Machine-learning estimates, not calculations

ML-predicted HSE06 run on monoclinic HfO2 in P21/c, B on Hf's site next to S on O's site finished: binding energy (positive if they attract) (B_Hf(-1) + S_O(+2) → B_Hf–S_O(+1)) = 3.08 eV
ML-HSE06 run on monoclinic ZrO2 in P21/c, Ge on Zr's site next to interstitial Fe finished: pair binding energy for a Fermi level at the conduction band's bottom = 0.29 eV
ML-HSE06 run on α-Al2O3 in R-3c, nearest-neighbour pair of substitutional Fe on the Al site and interstitial Cu finished: association energy for Fe_Al(+1) + Cu_i(+2) → Fe_Al–Cu_i(+3) = -0.15 eV
ML-HSE06 run on β-Ga2O3, C_Ga-Cl_O complex finished: binding energy (positive if they attract) (C_Ga(+1) + Cl_O(+1) → C_Ga–Cl_O(+2)) = 0.4 eV